AgAsS₃ (space group #136) / ML-HSE / estimated bandgap energy: 2.09 eV
Mg₂GaSbO₆ (space group #146) / ML-r2SCAN+rVV10 / shear elastic modulus: 100 GPa
Ru in contact with CdS(0001̄) / ML-r²SCAN / interfacial energy γ: 1.16 J m⁻²
CaSc₂(101̄1) (space group #194) / ML-r²SCAN / E_vac − E_F: 2.95 eV